According to ML-r²SCAN+rVV10, hexagonal CdSe(0001)A on monoclinic YNbO4(22-1) has a shortest interfacial contact distance of 2.31 angstrom.